At the ML-r2SCAN with HSE06 band edges level, Vac_B in rhombohedral Sr7Hf(BO3)6 in R-3 (in the growth that favours it most) (remark: further charges may be stable) shows a formation energy with Fermi level in mid gap of 2.61 eV.
According to ML-r2SCAN with HSE06 band edges, Eu_W in monoclinic WO3 in P21/c (in the growth that favours it most) (remark: further charges may be stable) has a formation energy with Fermi level in mid gap of 3.82 eV.
At the ML-r2SCAN with HSE06 band edges level, interstitial H in Sc2Si2O7 in C2/m (in the growth that favours it most) (remark: further charges may be stable) shows a formation energy with Fermi level in mid gap of 1.03 eV.
At the ML model of the study of a defect (r2SCAN+rVV10, against HSE06's band edges) level, Se_Te in monoclinic Sn2Te3Mo3Se5 in P21/c (remark: further charges may be stable) shows a defect's formation energy in mid-gap, under the growth that favours it of -0.06 eV.